magnesium metavanadate (MgV2O6) in C2/c, #15 by ML-HSE -> estimated band gap 4.44 eV
V2NbMg3Ba6O18 in Pna21, #33 by ML-HSE -> estimated band gap 1.12 eV